Estimated by a model fitted to DFT

| Crystal | Method | Remark | Work of separation [J/m²] |
|---|---|---|---|
| BiOI(001) with a HfSi(001) overlayer | estimated r²SCAN+rVV10 | this method failed a lab check: work of separation | 0.58 |
| ThO$_{2}$(110) with a Nb$_{3}$S$_{4}$(11$\bar{2}$0) overlayer | estimated r²SCAN+rVV10 | this method failed a lab check: work of separation | 0.72 |
| K$_{2}$SnCl$_{6}$(111) with a wurtzite CuI(10$\bar{1}$0) overlayer | estimated r²SCAN+rVV10 | - | 0.2 |
| P3121 IrGe4(0001) on P-3m1 TiSe2(0001) | estimated r²SCAN+rVV10 | - | 1.01 |
| Ag$_{2}$BaS$_{2}$(10$\bar{1}$1) with a TlInTe$_{2}$(110) overlayer | estimated r²SCAN+rVV10 | - | 0.47 |
| P-4m2 Ga2AsP(100) [zincblende (110)] on Pmc21 AlGaN2(100) [wurtzite (11-20)] | estimated r²SCAN+rVV10 | - | 1.43 |
| AlF$_{3}$(0001) with a Be(0001) overlayer | estimated r²SCAN+rVV10 | this method failed a lab check: work of separation | 0.47 |
| P42/mnm IrO2(110) on Im-3m Cr(100) | estimated r²SCAN+rVV10 | - | 4.59 |
| Os(0001) bonded to Ti$_{2}$N(101) | estimated r²SCAN+rVV10 | this method has passed no lab check, and failed one on pairs that react | 4.03 |
| K(110) bonded to BaF$_{2}$(110) | estimated r²SCAN+rVV10 | this method failed a lab check: a work of adhesion's change between two substrates | 0.4 |
| CaZn$_{2}$As$_{2}$(0001) with a VN(100) overlayer | estimated r²SCAN+rVV10 | this method failed a lab check: work of separation | 1.07 |
| Bi(0001) bonded to Ta$_{2}$O$_{5}$(110) | estimated r²SCAN+rVV10 | this method failed a lab check: a work of adhesion's change between two substrates | 0.43 |
| HfS$_{3}$(001) with a FeNi(001) overlayer | estimated r²SCAN+rVV10 | this method failed a lab check: work of separation | 2.6 |
| P63/mmc Ti2GaN(0001) on Fm-3m La(111) | estimated r²SCAN+rVV10 | - | 2.87 |
| SrSn(111) with a TiTe$_{2}$(0001) overlayer | estimated r²SCAN+rVV10 | - | 0.72 |
| GaP(110) with a TiC(100) overlayer | estimated r²SCAN+rVV10 | this method failed a lab check: work of separation | 1.02 |